These calculated values have been blurred a little, so none is exact.

For the (3+/2+) triple donor level below the conduction band of a nearest-neighbor V_O–F_O pair in bixbyite indium sesquioxide, approximate hybrid DFT (HSE06) yields about 0.83 eV.
Evaluating the band offset CBM(MoTeS) − CBM(PtTe₂) for a MoTeS/PtTe₂ heterobilayer (remark: unreliable, as it has next to no gap) with approximate r2SCAN+rVV10 with HSE06 band edges gives about -0.19 eV.
The entry for a nearest-neighbor Cu_Zn–Al_Zn pair in zincite (zinc(II) oxide) records the approximate hybrid DFT (HSE06) binding energy E_b (neutral pair from neutral constituents, positive if bound) as about 0.9 eV.
Note on a nearest-neighbor N_O–F_O pair in bixbyite indium sesquioxide: (4+/3+) transition level below the conduction band with approximate hybrid DFT (HSE06) is 2.0 eV.
Applied to Pt-vacancy-assisted migration of Pt-site Au in fcc platinum (Fm3̄m), approximate DFT (r2SCAN) gives the vacancy formation energy as about 1.3 eV.
Estimated 3D migration energy E_m (upper bound) for interstitial Si diffusion in rutile germanium oxide (P4₂/mnm, charge state +2) (remark: At the lowest form or the saddle a carrier is only weakly bound, and spreads over much of the supercell) (approximate DFT (r2SCAN)): about 1.9 eV.
